Si42H36Ta13N9 glass (mass density 2.032 g cm⁻³); ML-r2SCAN+rVV10 (remark: a learned potential made the glass); energy of formation: -0.1 eV atom⁻¹
amorphous Hf51Ta25Al24 oxide; ML-r2SCAN+rVV10 (remark: a learned potential made the glass); energy of formation: -3.4 eV atom⁻¹
B40Ti60 glass (mass density 2.219 g cm⁻³); ML-r2SCAN+rVV10 (remark: a learned potential made the glass); energy of formation: -0.3 eV atom⁻¹
B6C89Si5 glass (mass density 3.424 g cm⁻³); ML-r2SCAN+rVV10 (remark: a learned potential made the glass); energy of formation: 0.6 eV atom⁻¹
glassy Fe63P22Si15; ML-r2SCAN (remark: a learned potential made the glass); energy of formation: -0.1 eV atom⁻¹
ZnO-WO3-GeO2-SiO2 glass (molar ratio 54:21:18:7); ML-r2SCAN+rVV10 (remark: a learned potential made the glass); energy of formation: -1.9 eV atom⁻¹
amorphous Fe38La33Si11Cr18; ML-r2SCAN (remark: a learned potential made the glass); energy of formation: 0.1 eV atom⁻¹
glassy Fe53Ta25P15Ba7; ML-r2SCAN (remark: a learned potential made the glass); energy of formation: -0.1 eV atom⁻¹
Ga2O3-In2O3-ZnO glass (26.9 mol% Ga2O3 and 26.9 mol% In2O3, balance ZnO); ML-r2SCAN+rVV10 (remark: a learned potential made the glass); energy of formation: -1.8 eV atom⁻¹
Al2O3-ZrO2-La2O3-Y2O3 glass (molar ratio 29.6:40:18.4:12); ML-r2SCAN+rVV10 (remark: a learned potential made the glass); energy of formation: -3.6 eV atom⁻¹
amorphous Al57B43 oxynitride with 22% N; ML-r2SCAN+rVV10 (remark: a learned potential made the glass); energy of formation: -2.5 eV atom⁻¹
TeO2-B2O3 glass (molar ratio 81:19); ML-r2SCAN+rVV10 (remark: a learned potential made the glass); energy of formation: -1.4 eV atom⁻¹
Al2O3-ZrO2 glass (molar ratio 81.8:18.2); ML-r2SCAN+rVV10 (remark: a learned potential made the glass); energy of formation: -3.3 eV atom⁻¹
amorphous Sb22Se58Te20; ML-r2SCAN+rVV10 (remark: a learned potential made the glass); energy of formation: 0.0 eV atom⁻¹
TeO2-B2O3-Al2O3 glass (molar ratio 71:18.1:11); ML-r2SCAN+rVV10 (remark: a learned potential made the glass); energy of formation: -1.7 eV atom⁻¹
glassy Co83Si7B5Al5; ML-r2SCAN (remark: a learned potential made the glass); energy of formation: 0.0 eV atom⁻¹
glassy Ag62As24Ge14; ML-r2SCAN+rVV10 (remark: a learned potential made the glass); energy of formation: 0.2 eV atom⁻¹
Te56Ge26As12Sb6 glass; ML-r2SCAN+rVV10 (remark: a learned potential made the glass); energy of formation: 0.1 eV atom⁻¹
Se83Sb12Ga5 glass; ML-r2SCAN+rVV10 (remark: a learned potential made the glass); energy of formation: -0.1 eV atom⁻¹
amorphous Si97Y3 oxynitride with 35% N; ML-r2SCAN+rVV10 (remark: a learned potential made the glass); energy of formation: -2.2 eV atom⁻¹
SnO2-In2O3-GeO2 glass (molar ratio 53.3:18.3:28.4); ML-r2SCAN+rVV10 (remark: a learned potential made the glass); energy of formation: -1.7 eV atom⁻¹
amorphous B89N7P4; ML-r2SCAN (remark: a learned potential made the glass); energy of formation: -0.1 eV atom⁻¹
Si0.91Sr0.09O0.8N0.74 glass; ML-r2SCAN+rVV10 (remark: a learned potential made the glass); energy of formation: -2.0 eV atom⁻¹
Ge34Te32Se25As9 glass; ML-r2SCAN+rVV10 (remark: a learned potential made the glass); energy of formation: 0.0 eV atom⁻¹
Si0.82Ba0.11Zr0.07O1.28N0.4 glass; ML-r2SCAN+rVV10 (remark: a learned potential made the glass); energy of formation: -2.6 eV atom⁻¹
Si0.9Ti0.1O1.33N0.44 glass; ML-r2SCAN+rVV10 (remark: a learned potential made the glass); energy of formation: -2.4 eV atom⁻¹
amorphous P67N16C11H6 at 2.452 g/cm³; ML-r2SCAN+rVV10 (remark: a learned potential made the glass); energy of formation: 0.0 eV atom⁻¹
Al2O3-Ta2O5 glass (molar ratio 88:12); ML-r2SCAN+rVV10 (remark: a learned potential made the glass); energy of formation: -3.2 eV atom⁻¹
glassy Al75B25; ML-r2SCAN (remark: a learned potential made the glass); energy of formation: 0.1 eV atom⁻¹
Y0.81Zr0.11Mg0.08O0.96N0.37 glass; ML-r2SCAN+rVV10 (remark: a learned potential made the glass); energy of formation: -3.1 eV atom⁻¹
HfO2-TiO2-SiO2 glass (molar ratio 75:14:11); ML-r2SCAN+rVV10 (remark: a learned potential made the glass); energy of formation: -3.6 eV atom⁻¹
Se55Sb27S18 glass; ML-r2SCAN+rVV10 (remark: a learned potential made the glass); energy of formation: -0.1 eV atom⁻¹